Estimates, from a fitted model

The tabulated ML-estimated indentation hardness of HfCeSe is 6.2 GPa.